{"formula": "CaLa3Co2O8", "sg": "Cm", "xc": "ML-r2SCAN+U", "maximum atomic magnetic moment μ_max [μ_B]": 2.44}